crystal, space group, theory, G-modulus [GPa]
MgMnPd6, "P4/mmm, tetragonal", ML-r2SCAN meta-GGA, 50
Ag5CrF8, "P21/c, monoclinic", ML-r2SCAN meta-GGA, 8.8
Li7Tl16S32, "P1, triclinic", ML-r2SCAN+U, 10.3
YF3, "P6322, hexagonal", ML-r2SCAN meta-GGA, 48.1
Ca3Mg8Zr3GaPdPt8, "Amm2, orthorhombic", ML-r2SCAN meta-GGA, 35.0
WMo3Te2Sb2S4, P3m1, ML-r2SCAN+rVV10, 36.4
Ni2AlGe3, "P-3, trigonal", ML-r2SCAN meta-GGA, 62
Ba6In3Sn13Pt4, Cmmm, ML-r2SCAN meta-GGA, 25.9